Rough figures, taken from calculations and perturbed at random.

Estimated segregation energy per defect for the Co Σ27(115) GB with Si segregated to the small-volume substitutional site (approximate r2SCAN (VASP)): -0.2 eV.
We consider a Σ5(210) grain boundary in Cu with C in hole 1 and C in hole 2, for which the approximate r2SCAN (VASP, on a learned potential's structure, cutoff ev: 450, grain ang: 14, mesh ang: 48, relaxed ang: 9) segregation energy per defect is -1.31 eV.
Going by approximate r2SCAN (VASP, on a learned potential's structure, coarse mesh), the segregation energy per defect for a Σ9(221) grain boundary in Cu with C at interstitial sites 2 and 3 and substitutional C at the loose site should be about -0.71 eV.
Approximate r2SCAN (Ansatz, relaxing) | a (10-13) grain boundary in Ru with S for its roomy atom and S for its tight atom, in a 2-fold cell | segregation energy per defect | about -0.38 eV
In the case of a Σ9(221) grain boundary in Cu with C at interstitial sites 2 and 3 and substitutional C at the loose site, the segregation energy per defect from approximate DFT (r2SCAN) is -1.33 eV.
According to approximate DFT (r2SCAN), the segregation energy per defect for the Ir Σ9(114) GB with P and H interstitials at sites 1 and 3, respectively equals -1.60 eV.
In the approximate DFT (r2SCAN) description of the Cu Σ17(530) boundary (S in interstitial void no. 1), the segregation energy per defect is -0.60 eV.
Checked the approximate LDA (Quantum ESPRESSO, on a learned potential's structure, mesh ang: 32) segregation energy per defect for the Σ11(113) Cu GB in a 2-fold simulation cell with solute C inserted into interstitial void 1 and got -1.43 eV.
